Surrogate-model predictions

surrogate r2SCAN+rVV10 gives the ruthenium dioxide (110) [P4₂/mnm]/molybdenum digermanide (100) [Pnma] interface a work of separation of 2.01 J/m².